At the ML-r²SCAN+rVV10 level, Bi₁₂Ag₃CuIn₈ [No. 67] shows an estimated band gap of 0.00 eV.